Estimates, from a fitted model

# ML-estimated average atomic volume [Å³]
La2Sc2Br 28.7
MnRu 13.37
MgIr2S4 18.36
Ce2Si1.05Al0.5O4.95N3.5 13.50
TaZnHgHO5 11.68
Cu5H8C2Br2I4O4 17.66
CsZr9N8 14.12
RbPrHg0.3Cd0.7O3 17.45